* a-Ta0.9Ga0.1O2.4 gate dielectric on monolayer WS2: ML-r²SCAN with hybrid band edges (remark: a learned potential made the glass; this method failed a lab check) conduction-band offset ΔE_c (barrier for electrons) 0.69 eV
* PbNiMgO4 in Imma, (110)-oriented surface: ML-r²SCAN ionization energy 5.36 eV
* c-BN(110) contacted by Ca: ML-r²SCAN with HSE06 band edges (remark: this method failed a lab check) electron barrier height 2.15 eV
* PbIn2S4 in Pnma, Pb vacancy, in the growth that favours it most: ML-r²SCAN+rVV10 with HSE06 band edges (remark: further charges may be stable) formation energy ΔE_f with the Fermi level at the center of the bandgap 0.47 eV